ML-r²SCAN+rVV10 predicts that an orthorhombic HgCdSbCl(0 0 1) slab in Pmma, #51 has a VBM depth below vacuum of 5.64 eV.

ML-HSE06 hybrid DFT gives Zr on Lu's site in LuVO4 in I41/a (remark: further charges may be stable) a charge-state transition level (0/+) referenced to the VBM of 3.20 eV.

ML-r²SCAN with HSE06's shift predicts that non-crystalline Zr0.45La0.43Ba0.12Ox (remark: a learned potential made the glass; this method failed a lab check) has an estimated E_Tauc of 5.19 eV.

ML-r²SCAN+rVV10 with HSE06 band edges predicts that Pm-3m VIr3(111) on R-3m Sr3P2O8(0001) (remark: this method failed a lab check) has an n-SBH of 3.73 eV.

ML-r2SCAN meta-GGA predicts that monoclinic Zn3(NO4)2 in P21/c, #14 (calculated at 300 K) has a κ_lat without phonon-isotope scattering of 1.19 W/(m K).

ML-r²SCAN+rVV10 gives non-crystalline BNH (atomic ratio B:N:H = 66:7:27, ρ = 1.746 g/cm³) (remark: a learned potential made the glass) a ΔE_form of -0.04 eV atom⁻¹.

ML-HSE06 + spin-orbit coupling gives Si0.875Ge0.03125Sn0.09375/Ge on Si0.375Ge0.625(001) (remark: this method failed a lab check) a VBO (Si0.875Ge0.03125Sn0.09375 relative to Ge) of -0.59 eV.

ML-r2SCAN meta-GGA gives monoclinic Mg3Co4Zn2 in C2/m, #12 an E_f of 0.03 eV atom⁻¹.

ML-r²SCAN+rVV10 with HSE06 band edges predicts that Pa-3 MgSe2(110) on Fm-3m SrS(100) has a VBO (MgSe2 relative to SrS) of 0.50 eV.

ML-r²SCAN+rVV10 gives non-crystalline Si0.65Zr0.21La0.14Ox (remark: a learned potential made the glass) a mass per unit volume of 3.53 g/cm3.

ML-r2SCAN meta-GGA gives an orthorhombic CaCu3Ga2(2 2 1) slab in Cmmm, #65 a WF of 3.81 eV.

ML-r2SCAN meta-GGA gives tetragonal PdMgCu6 in P4/mmm, #123 a free-carrier plasma frequency of 7.01 eV.

ML-r2SCAN meta-GGA gives a neutral Y vacancy in YNi4 in I4/m (Y-rich) a formation energy of 3.81 eV.

an ML model of a learned potential predicts that non-crystalline Se0.85As0.12Si0.03 has a density (d) of 4.03 g/cm3.

ML-r2SCAN meta-GGA predicts that Ca on an InP (110) substrate has an interface energy of -3.26 J m⁻².

an ML model of the study of adsorption in HSE06+D4 (starting from r²SCAN's structures) gives the (100) surface of BaRhSn3 in I4mm a H2O adsorption energy (HSE06+D4) of -0.80 eV.

ML-r2SCAN meta-GGA predicts that non-crystalline silicon aluminum scandium oxynitride (Si0.82Al0.11Sc0.07O1.663N0.164) (remark: a learned potential made the glass) has an estimated E_gap (incl. tail states) of 3.87 eV.

ML-r2SCAN meta-GGA predicts that Mg dissolved in Ti at 600 K has a ΔG_seg at grain boundaries of -0.17 eV.

ML-r2SCAN meta-GGA predicts that MoN on GaN(0001) has an interface energy of -1.71 J m⁻².

ML-r²SCAN+rVV10 gives monoclinic BaTe2Ge2 in P21/c, #14 a hole mass of 0.64 mₑ.

ML-r2SCAN meta-GGA predicts that Tc/a-HfSiO4 (remark: a learned potential made the glass; this method failed a lab check) has an EWF of 4.33 eV.

ML-r²SCAN+rVV10 predicts that PdCoO2 (0001) [R-3m] grown on ScNiSb (110) [F-43m] (remark: this method failed a lab check) has an ideal work of separation of 4.15 J m⁻².

ML-r2SCAN meta-GGA gives GeSi13C14 in Pmm2 a r2SCAN-calculated ε_inf of 6.73.

ML-r²SCAN with HSE06 band edges gives an aluminum interstitial (Al(i)) in orthorhombic GaAlSb2 in Ibam, #72 (at the defect's most favorable μ limit) (remark: further charges may be stable) an energy of defect formation with the Fermi level at the gap centre of 1.83 eV.